# Machine-learning estimates (not simulated directly)

At the ML-r2SCAN+rVV10 with HSE06 band edges level, a Li_Zn center in Zn3Te2Se (Cc) (in the growth that favours it most) (remark: further charges may be stable) shows a formation energy with Fermi level in mid gap of -0.08 eV. At the ML-r2SCAN with HSE06 band edges level, S on Ga's site in Nd4GaSbS9 (Aea2) (in the growth that favours it most) (remark: further charges may be stable) shows a formation energy with Fermi level in mid gap of 1.73 eV. According to ML-r2SCAN with HSE06 band edges, a Rb_i center in Rb3CuO2 (P4_2/mnm) (in the growth that favours it most) (remark: further charges may be stable) has a formation energy with Fermi level in mid gap of 0.91 eV. According to ML-r2SCAN+rVV10 with HSE06 band edges, a Va_Al center in YGa12Al3P16 (I-43m) (in the growth that favours it most) (remark: further charges may be stable) has a formation energy with Fermi level in mid gap of 3.02 eV. At the ML-r2SCAN+rVV10 with HSE06 band edges level, an O_Si center in SiSeO (P-3m1) (in the growth that favours it most) (remark: further charges may be stable) shows a formation energy with Fermi level in mid gap of 5.15 eV. At the ML model of the study of a defect (r2SCAN+rVV10, against HSE06's band edges) level, a H_i center in Mg2CdSe3 (Cc) (remark: further charges may be stable) shows a defect's formation energy in mid-gap, under the growth that favours it of 1.84 eV. According to ML-r2SCAN+rVV10 with HSE06 band edges, a N_Se center in SbSe2 (C2/m) (in the growth that favours it most) (remark: further charges may be stable) has a formation energy with Fermi level in mid gap of 2.91 eV. According to ML-r2SCAN with HSE06 band edges, a Ba_K center in K2BeSiS4 (Pmn2_1) (in the growth that favours it most) (remark: further charges may be stable) has a formation energy with Fermi level in mid gap of 0.65 eV. At the ML-r2SCAN with HSE06 band edges level, a C_N center in LiBa2ReN4 (P2_1/m) (in the growth that favours it most) (remark: further charges may be stable) shows a formation energy with Fermi level in mid gap of 1.71 eV. At the ML-r2SCAN with HSE06 band edges level, a C_Fe center in C14H12Fe2N2O6 (P2_1/c) (in the growth that favours it most) (remark: further charges may be stable) shows a formation energy with Fermi level in mid gap of 2.21 eV. According to ML-r2SCAN with HSE06 band edges, a S_N center in InN (Fm-3m) (in the growth that favours it most) (remark: further charges may be stable) has a formation energy with Fermi level in mid gap of 0.92 eV. According to ML-r2SCAN+rVV10 with HSE06 band edges, a Te_i center in Ga2TeSe2 (I4_1md) (in the growth that favours it most) (remark: further charges may be stable) has a formation energy with Fermi level in mid gap of 1.19 eV. According to ML-r2SCAN with HSE06 band edges, an O_i center in ScAsO4 (I4_1/amd) (in the growth that favours it most) (remark: further charges may be stable) has a formation energy with Fermi level in mid gap of 3.39 eV. According to ML-r2SCAN with HSE06 band edges, B vacancy in YB3O6 (P-1) (in the growth that favours it most) (remark: further charges may be stable) has a formation energy with Fermi level in mid gap of 2.23 eV. At the ML-r2SCAN with HSE06 band edges level, N on O's site in BaMoO4 (P21/c) (in the growth that favours it most) (remark: further charges may be stable) shows a formation energy with Fermi level in mid gap of 2.38 eV. According to an ML model of the study of a defect (r2SCAN+rVV10, against HSE06's band edges), interstitial Cu in CePtSb (F-43m) (remark: further charges may be stable) has a defect's formation energy in mid-gap, under the growth that favours it of 1.34 eV. According to ML-r2SCAN with HSE06 band edges, a Va_S center in MgBeSeS (P3m1) (in the growth that favours it most) (remark: further charges may be stable) has a formation energy with Fermi level in mid gap of 1.60 eV. According to ML-r2SCAN with HSE06 band edges, an O_i center in Cs2CdSnO4 (I-4) (in the growth that favours it most) (remark: further charges may be stable) has a formation energy with Fermi level in mid gap of 1.89 eV. At the ML-r2SCAN with HSE06 band edges level, a Va_C center in Mg3B6C8 (C2/c) (in the growth that favours it most) (remark: further charges may be stable) shows a formation energy with Fermi level in mid gap of 2.69 eV. According to an ML model of the study of a defect (r2SCAN, against HSE06's band edges, with one trapped carrier's self-interaction removed), interstitial P in Y3TiO6 (P-1) (remark: further charges may be stable) has a defect's formation energy in mid-gap, under the growth that favours it of 3.69 eV. At the ML-r2SCAN+rVV10 with HSE06 band edges level, an O_Se center in SiSeS (C2/m) (in the growth that favours it most) (remark: further charges may be stable) shows a formation energy with Fermi level in mid gap of 0.98 eV. At the ML-r2SCAN+rVV10 with HSE06 band edges level, a Va_Cs center in CsPrS2 (R-3m) (in the growth that favours it most) (remark: further charges may be stable) shows a formation energy with Fermi level in mid gap of 0.29 eV. At the ML model of the study of a defect (r2SCAN+rVV10, against HSE06's band edges, with one trapped carrier's self-interaction removed) level, a Mg_Y center in zircon-type YVO4 (remark: further charges may be stable) shows a defect's formation energy in mid-gap, under the growth that favours it of 1.52 eV. According to ML-r2SCAN+rVV10 with HSE06 band edges, interstitial H in Sr5PbTe6 (C2/m) (in the growth that favours it most) (remark: further charges may be stable) has a formation energy with Fermi level in mid gap of 2.00 eV.